Estimates, from a fitted model

For each compound: ML-estimated forbidden gap [eV]; ML-estimated volume per atom [Å³]; ML-estimated incompressibility [GPa]; ML-estimated thermal conductivity [W/(m K)]
Cu0.93Cd2.0425Zn0.1075Ce0.93Se4 (F-43m, no. 216), 1.56 25.2 54 1.18
Cs3Sb0.23Bi1.77Br9, 2.55 38.4 12.7 0.233
K2RuCl6, 1.77 25.8 16.9 0.92
CrHgSO3F7, 2.57 14.47 18.7 0.89
Y4Al5.22C0.78O15, 6.44 10.99 181 4.64
Na0.32Bi1.4Sb0.6Se3, 0.60 27.7 41.9 0.61
Sc2ZnSe3.58S0.42, 1.42 23.2 71 2.19
AgHg0.97Cd0.03SBr, 2.22 26.3 24.4 0.292
CsGeP, 1.29 30.9 27.0 1.61
SrScCuSe3, 1.71 22.6 55 1.44
Ag3Ga7Se8Te8, 1.17 27.5 36.7 0.80
BiFeVO5, 1.64 13.18 68 2.19
KCl0.95I0.05, 7.88 32.0 17.5 4.01
SiSnAs2, 0.57 22.8 54 9.7
Ce4Cr0.25Se2.75O4, 1.76 19.84 89 2.51
LiInCl4O12, 6.25 14.63 18.3 1.39